Surrogate-model predictions

We ran surrogate r2SCAN+rVV10 on orthorhombic copper diselenide (001)/hexagonal CoSn(20-21) and found that its work of separation W_sep is 2 J m-2.